Compound; Symmetry; Theory; Predicted electronic band gap [eV]
YInCo3Au3F24; Pc, no. 7; ML-G₀W₀@HSE06 with spin-orbit coupling; 5.36
Si14H14N2O3; P-1, no. 2; ML-DFT-HSE06; 3.08